Properties predicted by machine learning for known or invented materials (not first-principles results).

ML-r2SCAN gives a dilute Zn solute in W (Pm-3n) a solution energy relative to the elemental solute of 0.99 eV.
ML-r2SCAN+rVV10 gives tetragonal Li2Nd2BiSbP2Se12 (No. 115) an electron effective mass m* of 0.64 mₑ.
ML-HSE06 gives the (001) surface of KUPdS5 (P-1) (from the bulk band edges) an ionization energy of 4.76 eV.
ML-r2SCAN gives crystalline Cr3Al/ZrO2 (remark: a learned potential made the glass) an unrelaxed Wad of 2.92 J/m².
ML-HSE06 gives Ba3NiPtO6 (C2/c) an estimated band-gap energy of 3.93 eV.
ML-r2SCAN predicts that rhombohedral NaCa2Se (No. 166) has a ρ(300 K) of 18.4 μΩ·cm.
ML-r2SCAN gives SrCuO2 (C2/m) (at 300 K) an isotopically pure κph of 8.2 W/m-K.
ML-r2SCAN+rVV10 with HSE06 band edges gives Fm-3m BaF2(110) on Pca21 HfO2(110) a valence band discontinuity ΔEv (positive if higher in BaF2) of -2.77 eV.
ML-r2SCAN+rVV10 gives I-42m Zr3GeO8(101) on I23 Bi12GeO20(100) (remark: this method failed a lab check) a work of separation W_sep of 1.63 J/m².
ML-HSE06 on a learned potential's paths predicts that Ca vacancy hopping in trigonal Sr3Ca3SnO8 (No. 144) (ion charge: 2, path: the easiest) has a migration barrier of 1.31 eV.
ML-r2SCAN gives monoclinic TiNbBiO6 (No. 9) an optical dielectric constant calculated with r2SCAN of 5.83.
ML-HSE06 + SOC predicts that a GaAsSb (Sb fraction 0.625)/In0.125Al0.1875Ga0.6875As0.5625Sb0.4375 heterostructure, pseudomorphic on InP(001) (remark: this method failed a lab check) has a valence band discontinuity ΔEv (positive if higher in GaAs0.375Sb0.625) of 0.23 eV.
ML-r2SCAN+D4 predicts that MnFe2TiO6 (R3) (remark: without LO-TO splitting) has a highest phonon wavenumber at q = 0 (without LO–TO splitting) of 664 1/cm.
an ML model of a dielectric-dependent hybrid + SOC predicts that a β-AlGaO3/β-Al0.75In0.25GaO3 heterostructure, pseudomorphic on β-Al1.25Ga0.75O3(010) (remark: this method failed a lab check) has a conduction band discontinuity ΔEc (positive if higher in β-Al0.75In0.25GaO3) of -0.69 eV.
ML-r2SCAN+rVV10 predicts that amorphous Te79Ge16Sn5 oxide (remark: a learned potential made the glass) has an elastic modulus of 49.0 GPa.
ML-r2SCAN+rVV10 predicts that triclinic CsK2ScCl6 (No. 2) has an electron effective mass m* of 9.3 mₑ.
ML-r2SCAN predicts that tetragonal Sc2FNbC (No. 123) has a formation enthalpy of -1.33 eV atom⁻¹.
ML-r2SCAN predicts that the (110) surface of Sr29La2O32 (I4/mmm) has a surface energy σ of 0.66 J/m².
ML-HSE06 predicts that Sc-site Al in CaFe2O4-type strontium scandate (remark: further charges may be stable) has an ε(0/-) − Ev of 5.16 eV.
ML-GW (G0W0 from HSE06) gives rhombohedral K3Sb4Br9 (No. 160) an estimated band-gap energy of 1.68 eV.
ML-r2SCAN predicts that the monoclinic V2Ga3Al4(100) surface (No. 12) has a H adsorption energy (r2SCAN) of -0.27 eV.
ML-r2SCAN gives Zr3Co on GaN (0001) an interfacial energy per unit area (γ_int) of -1.31 J/m².
ML-r2SCAN+rVV10 gives triclinic MnGa(SO4)2Cl·14H2O (No. 2) an electron effective mass m* of 0.56 mₑ.
ML-r2SCAN+rVV10 gives Ta6S (10-1) on top of ZnSnP2 (101) (remark: this method failed a lab check) a work of separation W_sep of 2.99 J/m².
ML-G0W0 with spin-orbit coupling predicts that Rb2PrGe2PtCl11 (P63) (remark: 4f levels left out) has an estimated band-gap energy of 4.64 eV.
ML-r2SCAN+rVV10 predicts that the monoclinic Ba5CaTe6(10-1) surface (No. 12) (from the bulk band edges) has an ionization energy of 4.59 eV.
ML-r2SCAN+rVV10 with HSE06 band edges predicts that LiF (100)/SnO2 (100) has a valence band discontinuity ΔEv (positive if higher in LiF) of -1.82 eV.
an ML model of a dielectric-dependent hybrid + SOC gives a Sr0.5Ca0.5TiO3/KSbO3 heterostructure, pseudomorphic on K0.5Ag0.5TaO3(001) (remark: this method failed a lab check) a conduction band discontinuity ΔEc (positive if higher in KSbO3) of -2.68 eV.
ML-r2SCAN with HSE06 band edges predicts that ScH2 on diamond (110) (remark: this method failed a lab check) has a Schottky barrier Φn of 4.31 eV.
ML-r2SCAN+rVV10 predicts that Cs4CdIr2Cl12 (R-3m) has an incompressibility of 22.4 GPa.
an ML model of the study of a defect (r2SCAN, against HSE06's band edges) gives N-site S in monoclinic YAl7N8 (No. 8) (remark: further charges may be stable) a defect formation energy (DFE) with EF at the center of the band gap, under defect-favoring growth conditions of 0.90 eV.
ML-r2SCAN+rVV10 predicts that the trigonal ScGeSe3(0001) surface (No. 162) (from the bulk band edges) has an ionization energy of 6.25 eV.